These calculated values have been blurred a little, so none is exact

crystal	system	functional	remark	result
fluorite CaF2	vacancy of Ca next to interstitial H	approximate HSE06	v_Ca–H_i(-3) may not be converged	binding energy for v_Ca(-2) + H_i(-1) → v_Ca–H_i(-3) -0.87 eV
monoclinic ZrO2	Mg at a site normally held by Zr with the O monovacancy as its nearest neighbour	approximate HSE06	-	complex binding energy, Mg_Zr(-2) + v_O(+2) → Mg_Zr–v_O(0) 0.91 eV